These calculated values have been blurred a little, so none is exact.

With exchange and correlation described by approximate HSE06 hybrid DFT, the complex binding energy for E_F at the VBM (positive = bound) for a Ga-on-Zn antisite defect paired with Zn-site Al in InGaZnO4 (P2/m, monoclinic, ordered mixed crystal) is -0.68 eV.
This section concerns Sc-site Si paired with Sc-site Si in bixbyite Sc2O3, whose complex binding energy for Si_Sc[-] + Si_Sc[-] -> (Si_Sc-Si_Sc)[2-] (positive = bound) in approximate PBE0 is about 0.67 eV.
The approximate HSE06 hybrid DFT prediction for the complex binding energy for Zr_Hf[-] + Zr_Hf[0] -> (Zr_Hf-Zr_Hf)[-] (positive = bound) of Hf-site Zr paired with Hf-site Zr in monoclinic HfO2 is 0.02 eV.
Next is Hf-site Y paired with O-site N in monoclinic HfO2, where approximate r2SCAN meta-GGA puts the complex binding energy for N_O[-] + Y_Hf[-] -> (N_O-Y_Hf)[2-] (positive = bound) at about 0.2 eV.
Within approximate PBE0, the complex binding energy for Ga_Al[0] + Ge_Al[+] -> (Ga_Al-Ge_Al)[+] (positive = bound) for Ga on Al's site next to Ge on Al's site in wurtzite AlN (P63mc) comes to about -0.38 eV.
Entry for the Al vacancy paired with Al-site Mg in theta-Al2O3 (remark: Mg_Al–v_Al(-4) may not be converged; Mg_Al–v_Al can rearrange into a lower defect; v_Al(-3) may not be converged): approximate HSE06 hybrid DFT complex binding energy for E_F at midgap (positive = bound) = about -1.0 eV.
When Ge on La's site next to N on O's site in hexagonal La2O3 (P-3m1) (remark: Ge_La–N_O(+6) may not be converged; the host may rearrange around N_O(+5); N_O(+5) may not be converged) is treated with approximate r2SCAN meta-GGA, the complex binding energy for Ge_La[+] + N_O[5+] -> (Ge_La-N_O)[6+] (positive = bound) is about 0.34 eV.
The complex binding energy for V_O[2+] + V_Zn[2-] -> (V_O-V_Zn)[0] (positive = bound) that approximate PBE0 assigns to the Zn vacancy paired with the O vacancy in InGaZnO4 (P2/m, monoclinic, ordered mixed crystal) is 1.7 eV.
Property: complex binding energy for Ge_Y[2-] + Hf_Y[+] -> (Ge_Y-Hf_Y)[-] (positive = bound); system: Y-site Hf paired with Y-site Ge in bixbyite Y2O3 (remark: some electrons of Ge_Y(-2) may be the host's own); approximate r2SCAN meta-GGA value: 0.71 eV.
Note that the approximate HSE06 hybrid DFT complex binding energy for E_F at the VBM (positive = bound) for Si on Al's site next to Zr on Al's site in α-Al2O3 (R-3c) is -0.73 eV.
